At the ML-HSE level, antisite N on the Ga sublattice in ordered Ga0.75Sc0.25N (P-43m) (remark: further charges may be stable) shows a transition level above valence band (0/-1) of 2.44 eV. According to ML-HSE06 with spin–orbit coupling, a Ga0.5625In0.4375As/MgSe heterostructure on GaAs0.375Sb0.625(001) (remark: this method failed a lab check) has a hole barrier from the first layer into the second of 1.86 eV. According to ML-HSE, a (101) slab of Ca3Co2O6 (I4/mmm) (from the bulk band edges) has an ionization energy of 5.52 eV. At the ML-r2SCAN with HSE06 band edges level, a N interstitial in silicon (Fd-3m) (in the growth limit that most favours this defect) (remark: further charges may be stable) shows a formation energy with Fermi level in mid gap of 3.27 eV.